# Properties predicted by machine learning for materials that may not exist (not calculations)

[ML-r2SCAN+rVV10] Sr3Mn2Nb4O9 (I4/mmm), (101) surface: vacuum work function = 2.90 eV
[ML-r2SCAN+rVV10 with HSE06 band edges] monoclinic Ni3Sn4 (001)/zinc-blende AlSb (110) Schottky contact (remark: this method failed a lab check): n-SBH = 1.04 eV
[ML-r2SCAN] orthorhombic Au2Ag4Sr (Cmmm, no. 65): K_0 = 78 GPa
[ML-r2SCAN] tetragonal In2ZnIr5B2 (P4/mbm, no. 127), In–Zn antisite pair, charge: 0: formation energy of a close antisite pair = 0.23 eV
[ML-r2SCAN+rVV10] GaGeSb (P-3m1), (10-14) surface: surface energy = 0.78 J/m^2
[ML-B3LYP] Cs9Eu2P3O15 (Cm): estimated bandgap = 2.14 eV
[ML-r2SCAN] amorphous Zr–Co–Ni–Ta (79 at.% Zr, 9 at.% Co, 7 at.% Ni and 5 at.% Ta) (remark: a learned potential made the glass): gravimetric density = 7.22 g cm⁻³
[ML-r2SCAN] orthorhombic W23IrN48 (C222, no. 21): G = 37.2 GPa